Estimated by a model fitted to DFT

ML-DFT-HSE06 gives Au migration by the interstitial mechanism in Si in Fd-3m (diamond-cubic, charge 0) a migration barrier of 0.33 eV.

surrogate DFT-HSE06 predicts that a complex of Ni in an interstitial position and Be incorporated on the Ge sublattice in quartz-type germanium dioxide has a binding energy (positive if they attract) (Fermi level at mid-gap) of 3.63 eV.

ML-estimated DFT-HSE06 predicts that a complex of Cr in an interstitial position and Ge incorporated on the Ca sublattice in fluorite calcium fluoride (remark: shallow levels aren't counted) has a transition level above valence band (+5/+4) of 1.43 eV.

estimated DFT-HSE06 predicts that a complex of O incorporated on the N sublattice and Ag incorporated on the B sublattice in hexagonal boron nitride (remark: shallow levels aren't counted) has a transition level above valence band (+1/0) of 0.5 eV.

estimated DFT-HSE06 gives Ca on Ga's site next to a vacancy of O in beta-Ga2O3 in C2/m a binding energy (positive if they attract) (between neutral defects) of 2.38 eV.

surrogate DFT-HSE06 predicts that K on Hf's site next to interstitial C in HfSiO4 in I41/amd (remark: shallow levels aren't counted) has a transition level below conduction band (+1/-1) of 4.17 eV.

estimated DFT-HSE06 predicts that a complex of Zn incorporated on the La sublattice and Sc incorporated on the Al sublattice in rhombohedral lanthanum aluminate has a binding energy (positive if they attract) (Sc_Al(+1) + Zn_La(+1) → Sc_Al–Zn_La(+2)) of 0.59 eV.

surrogate DFT-HSE06 gives a complex of K in an interstitial position and Se incorporated on the P sublattice in zincblende gallium phosphide a binding energy (positive if they attract) (Se_P(+1) + K_i(+1) → Se_P–K_i(+2)) of -0.39 eV.

ML-predicted DFT-HSE06 predicts that Se on O's site next to interstitial Be in ZrSiO4 in I41/amd has a binding energy (positive if they attract) (Se_O(+2) + Be_i(+2) → Se_O–Be_i(+4)) of -1.03 eV.

ML-DFT-HSE06 predicts that Al on Si's site next to interstitial O in beta-Si3N4 in P63/m has a binding energy (positive if they attract) (Al_Si(0) + O_i(0) → Al_Si–O_i(0)) of 0.73 eV.

ML-estimated DFT-HSE06 predicts that a complex of Cu in an interstitial position and Ag incorporated on the Si sublattice in sinoite (disilicon dinitride oxide) has a binding energy (positive if they attract) (Ag_Si(-1) + Cu_i(+1) → Ag_Si–Cu_i(0)) of 2.12 eV.

ML-estimated DFT-HSE06 predicts that La on Hf's site next to P on O's site in monoclinic HfO2 in P21/c (remark: shallow levels aren't counted) has a transition level below conduction band (+6/+4) of 4.41 eV.

ML-predicted DFT-HSE06 gives a complex of an O-site vacancy and Mn incorporated on the Ti sublattice in anatase titanium dioxide in I4₁/amd, no. 141 a binding energy (positive if they attract) (Mn_Ti(+2) + v_O(+2) → Mn_Ti–v_O(+4)) of -0.27 eV.

ML-predicted DFT-HSE06 gives Sb on Hf's site next to interstitial Be in HfZrO4 in Pc (an ordered alloy) a binding energy (positive if they attract) (Sb_Hf(-1) + Be_i(+2) → Sb_Hf–Be_i(+1)) of 0.79 eV.

estimated DFT-HSE06 predicts that a complex of Na in an interstitial position and B incorporated on the Ga sublattice in wurtzite gallium nitride has a binding energy (positive if they attract) (B_Ga(0) + Na_i(+1) → B_Ga–Na_i(+1)) of 0.26 eV.

ML-predicted DFT-HSE06 gives vacancy-mediated vanadium diffusion on the C sublattice in carbon in Fd-3m, no. 227 (diamond-cubic, neutral charge state) a migration barrier of 7.54 eV.

surrogate DFT-HSE06 gives Sᵢ migration in aluminum nitride in P6₃mc, no. 186 (wurtzite, 2+ charge state) a migration barrier of 1.66 eV.

ML-DFT-HSE06 gives a complex of a Si-site vacancy and Al incorporated on the Si sublattice in α-quartz silica a binding energy (positive if they attract) (Al_Si(-1) + v_Si(0) → Al_Si–v_Si(-1)) of 0.98 eV.

ML-predicted DFT-HSE06 gives a complex of Bi incorporated on the Si sublattice and As incorporated on the Si sublattice in 4H-silicon carbide (remark: shallow levels aren't counted) a transition level below conduction band (+2/0) of 1.15 eV.

ML-DFT-HSE06 gives a complex of a Ga-site vacancy and Na incorporated on the In sublattice in CuAu-I ordered InGaAs₂ in P-4m2, no. 115 (atomically ordered alloy) (remark: shallow levels aren't counted) a transition level above valence band (0/-1) of 0.08 eV.

ML-predicted DFT-HSE06 predicts that Ge on Al's site next to Ta on Al's site in θ-Al2O3 in C2/m (remark: shallow levels aren't counted) has a transition level above valence band (-1/-2) of 6.54 eV.

ML-estimated DFT-HSE06 gives a complex of Cr in an interstitial position and Al incorporated on the Ga sublattice in IGZO in P2/m, no. 10 (atomically ordered alloy) a binding energy (positive if they attract) (Al_Ga(0) + Cr_i(0) → Al_Ga–Cr_i(0)) of 0.08 eV.

ML-estimated DFT-HSE06 predicts that Ag on W's site next to O on S's site in 2H-WS2 in P63/mmc (remark: shallow levels aren't counted) has a transition level above valence band (-2/-3) of 1.41 eV.

ML-DFT-HSE06 predicts that a complex of Be incorporated on the Zn sublattice and Be incorporated on the Zn sublattice in sphalerite (zinc sulfide) has a binding energy (positive if they attract) (Be_Zn(0) + Be_Zn(+1) → Be_Zn–Be_Zn(+1)) of 0.18 eV.

ML-DFT-HSE06 gives a complex of Se incorporated on the O sublattice and Na incorporated on the Sc sublattice in cubic scandium oxide (remark: shallow levels aren't counted) a transition level above valence band (+2/0) of 1.58 eV.

ML-estimated DFT-HSE06 predicts that In on Zn's site next to a vacancy of Se in zinc-blende ZnSe in F-43m has a binding energy (positive if they attract) (Fermi level at the valence band's top) of -0.8 eV.

ML-DFT-HSE06 predicts that a complex of a substitutional Te dopant and a substitutional S dopant in diamond-cubic germanium in Fd-3m, no. 227 has a binding energy (positive if they attract) (between neutral defects) of 1.67 eV.

surrogate DFT-HSE06 predicts that a complex of Si incorporated on the Sn sublattice and B incorporated on the Sn sublattice in rutile tin dioxide in P4₂/mnm, no. 136 has a binding energy (positive if they attract) (B_Sn(+1) + Si_Sn(0) → B_Sn–Si_Sn(+1)) of 0.98 eV.

ML-predicted DFT-HSE06 gives Mg on Mo's site next to Mg on Mo's site in 2H-MoS2 in P63/mmc (remark: shallow levels aren't counted) a transition level above valence band (-1/-2) of 0.68 eV.

ML-estimated DFT-HSE06 predicts that Laᵢ migration in tin monoxide in P4/nmm, no. 129 (tetragonal, 3+ charge state) has a migration barrier of 1.08 eV.

estimated DFT-HSE06 gives a complex of Na in an interstitial position and Ta incorporated on the Zr sublattice in monoclinic zirconia in P2₁/c, no. 14 a binding energy (positive if they attract) (Fermi level at mid-gap) of -0.08 eV.

estimated DFT-r2SCAN predicts that Hfᵢ migration in zinc telluride in F-43m, no. 216 (zinc-blende, 2+ charge state) has a migration barrier of 1.52 eV.